P6₂22 NbSi₂ (0001)/Fd3̄m C (100) Schottky contact by ML-r2SCAN+rVV10 with HSE06 band edges (remark: this method failed a lab check) → barrier height Φ_Bn 4.3 eV
amorphous 78.5PbO–4.7Bi₂O₃–10.5TeO₂–6.3BaO (mol%) by ML-r2SCAN with HSE06's shift (remark: a learned potential made the glass; this method failed a lab check) → estimated Tauc gap 2.7 eV